Estimates, from a fitted model

# ML-estimated band gap [eV]; ML-estimated heat conductivity [W/mK]; ML-estimated volume per atom [Å³]; ML-estimated Young's modulus [GPa]
LiTb$_2$AgSe$_4$ (lithium terbium silver selenide) = 1.8 1.11 24.1 63
Cs$_3$CoI$_{0.1}$Cl$_{4.9}$ = 3.8 0.68 33.8 18
RbAg$_2$AsS$_4$ = 2.4 0.486 24.7 34
GaSi$_4$AgSe$_9$S = 2.4 0.78 25.3 40
GdMg$_{1.94}$Co$_{0.06}$H$_7$Pd = 1.5 4.08 9.91 100
Ce2Ge2O5Se2 = 2.5 2.43 17.67 100
Sr6GdSn4Sb3O23 = 4.3 2.13 13.38 190
CuGa$_{0.8}$Cr$_{0.2}$O$_2$ (copper gallium chromium oxide) = 2.7 3.72 11.28 150
K$_3$Ta$_3$(AlS$_6$)$_2$ = 2.2 1.09 24.5 37
GeH$_5$CCl$_{2.04}$Br$_{0.96}$N$_2$ = 3.6 1.11 15.29 15
Sr$_4$V$_4$Ge$_3$Se$_{16}$ = 1.1 0.87 25.4 50
CsYbCdS$_3$ (cesium ytterbium cadmium sulfide) = 2.7 1.31 27.6 43
Yb4SnS7 = 1.6 1.16 22.8 80
CrC2(FN)2 = 3.1 3.76 14.79 34
Cs$_{0.85}$Sr$_{0.15}$InV$_2$O$_7$ = 2.8 1.83 16.84 66
Li$_5$In$_2$S$_6$ (lithium indium sulfide) = 3.4 2.89 20.2 48
In1.65Cu0.26Se2.74 = 1.2 2.09 27.3 43
SrTl$_2$SnSe$_4$ (strontium thallium tin selenide) = 1.4 0.442 29.0 34
Li$_2$Cu$_{0.955}$Fe$_{0.0255}$Y$_{0.0045}$O$_2$ [Immm] = 2.1 4.83 9.70 110
CaCoB14 [Imma] = 1.2 26.9 8.12 390
Hg$_{0.86}$Cd$_{0.14}$S (mercury cadmium sulfide) = 1.3 0.70 24.8 41
CdYbCuSe$_3$ (cadmium ytterbium copper selenide) [Pnma] = 1.6 1.25 23.6 54
Bi$_2$Te$_{2.85}$Se$_{0.15}$ = 0.19 1.16 33.5 48
Mo0.7W0.3S2 = 2.0 74 17.73 100
Al$_{0.41}$Ga$_{1.59}$ZnO$_4$ (aluminum gallium zinc oxide) = 4.8 8.2 10.22 240
In$_{0.99}$Al$_{0.01}$As$_{0.99}$P$_{0.01}$ = 0.44 12.4 27.8 71
Lu$_2$FeTe$_4$ (lutetium iron telluride) = 0.62 1.28 29.4 55
Y$_3$W(ClO$_2$)$_3$ = 3.7 1.86 14.49 130
CrI2.8Br0.2 = 0.9 0.88 32.8 29
CsCu$_{0.05}$Au$_{0.95}$ intermetallic = 2.3 1.12 38.5 19
Zn$_{0.87}$Ga$_{0.13}$O (zinc gallium oxide) = 3.4 15.1 12.02 120
Sr8.007Ge2.043Bi5.9618Ga1.9872Se24 = 1.1 0.410 27.9 49